monolayer GaSe supported on Bi(0001) was studied in ML-r2SCAN+rVV10 with HSE06 band edges (remark: this method failed a lab check), where its electron barrier equals 0.6 eV.
Within ML-r2SCAN+rVV10 with HSE06 band edges, monolayer WSi2N4 supported on graphite (remark: this method failed a lab check) is found to have an electron barrier of 1.6 eV.
Within ML-r2SCAN+rVV10 with HSE06 band edges, monolayer phosphorene on HfSiS (remark: this method failed a lab check) is found to have an electron barrier of 0.8 eV.
Within ML-r2SCAN+rVV10 with HSE06 band edges, monolayer GaTe supported on TiC(100) (remark: this method failed a lab check) is found to have an electron barrier of 0.9 eV.
monolayer PdSe2 supported on Ti2CCl2 was studied in ML-r2SCAN+rVV10 with HSE06 band edges (remark: this method failed a lab check), where its electron barrier equals 1.0 eV.
Within ML-r2SCAN+rVV10 with HSE06 band edges, monolayer ZrS3 supported on Cu(111) (remark: this method failed a lab check) is found to have an electron barrier of 0.2 eV.
monolayer BiOBr supported on Rh(100) was studied in ML-r2SCAN+rVV10 with HSE06 band edges (remark: this method failed a lab check), where its electron barrier equals -0.4 eV.
Within ML-r2SCAN+rVV10 with HSE06 band edges, monolayer GaTe supported on Co(0001) (remark: this method failed a lab check) is found to have an electron barrier of 0.6 eV.
Within ML-r2SCAN+rVV10 with HSE06 band edges, monolayer antimonene on Bi(01-12) (remark: this method failed a lab check) is found to have an electron barrier of 0.7 eV.
monolayer ZrNCl on Ti3C2Cl2 was studied in ML-r2SCAN+rVV10 with HSE06 band edges (remark: this method failed a lab check), where its electron barrier equals 0.2 eV.
Within ML-r2SCAN+rVV10 with HSE06 band edges, monolayer h-BN supported on PtTe (remark: this method failed a lab check) is found to have an electron barrier of 3.6 eV.
Within ML-r2SCAN+rVV10 with HSE06 band edges, monolayer Bi2Se3 on AuAl2(111) (remark: this method failed a lab check) is found to have an electron barrier of -0.9 eV.
Within ML-r2SCAN+rVV10 with HSE06 band edges, monolayer SnS2 on Pt(100) (remark: this method failed a lab check) is found to have an electron barrier of 0.4 eV.
monolayer PtSe2 supported on Au(100) was studied in ML-r2SCAN+rVV10 with HSE06 band edges (remark: this method failed a lab check), where its electron barrier equals 0.9 eV.
monolayer WS2 supported on In(001) was studied in ML-r2SCAN+rVV10 with HSE06 band edges (remark: this method failed a lab check), where its electron barrier equals 0.5 eV.
monolayer Sb2Te3 supported on Ru(10-10) was studied in ML-r2SCAN+rVV10 with HSE06 band edges (remark: this method failed a lab check), where its electron barrier equals -0.1 eV.
Within ML-r2SCAN+rVV10 with HSE06 band edges, monolayer GeSe supported on Ti2CCl2 (remark: this method failed a lab check) is found to have an electron barrier of 1.4 eV.
Within ML-r2SCAN+rVV10 with HSE06 band edges, monolayer ZrS2 supported on Sb(0001) (remark: this method failed a lab check) is found to have an electron barrier of 0.3 eV.
monolayer HfS2 supported on Zn(10-10) was studied in ML-r2SCAN+rVV10 with HSE06 band edges (remark: this method failed a lab check), where its electron barrier equals 0.3 eV.
monolayer WSi2N4 on ZrTe2 was studied in ML-r2SCAN+rVV10 with HSE06 band edges (remark: this method failed a lab check), where its electron barrier equals 2.0 eV.
Within ML-r2SCAN+rVV10 with HSE06 band edges, monolayer InSe on ZrSiSe (remark: this method failed a lab check) is found to have an electron barrier of 0.8 eV.
Within ML-r2SCAN+rVV10 with HSE06 band edges, monolayer ZrSe3 supported on VSe2 (remark: this method failed a lab check) is found to have an electron barrier of 0.6 eV.
Within ML-r2SCAN+rVV10 with HSE06 band edges, monolayer α-In2Se3 (tetrahedral In down) supported on Ti(11-20) (remark: this method failed a lab check) is found to have an electron barrier of 0.4 eV.
monolayer MoSSe (S side down) on Au(111) was studied in ML-r2SCAN+rVV10 with HSE06 band edges (remark: this method failed a lab check), where its electron barrier equals 0.4 eV.
Within ML-r2SCAN+rVV10 with HSE06 band edges, monolayer WSi2N4 supported on AuIn2(111) (remark: this method failed a lab check) is found to have an electron barrier of 0.9 eV.
Within ML-r2SCAN+rVV10 with HSE06 band edges, monolayer ZrS3 supported on TiN(100) (remark: this method failed a lab check) is found to have an electron barrier of 0.2 eV.
Within ML-r2SCAN+rVV10 with HSE06 band edges, monolayer WSSe (Se side down) supported on Zn(0001) (remark: this method failed a lab check) is found to have an electron barrier of 0.8 eV.
monolayer GaS supported on Rh(100) was studied in ML-r2SCAN+rVV10 with HSE06 band edges (remark: this method failed a lab check), where its electron barrier equals 1.0 eV.
Within ML-r2SCAN+rVV10 with HSE06 band edges, monolayer PtTe2 supported on graphite (remark: this method failed a lab check) is found to have an electron barrier of 0.6 eV.
monolayer WSe2 supported on TiSe2 was studied in ML-r2SCAN+rVV10 with HSE06 band edges (remark: this method failed a lab check), where its electron barrier equals 1.8 eV.
monolayer α-In2Se3 (tetrahedral In down) supported on AuAl2(111) was studied in ML-r2SCAN+rVV10 with HSE06 band edges (remark: this method failed a lab check), where its electron barrier equals 0.2 eV.
Within ML-r2SCAN+rVV10 with HSE06 band edges, monolayer MoSe2 supported on VS2 (remark: this method failed a lab check) is found to have an electron barrier of 1.5 eV.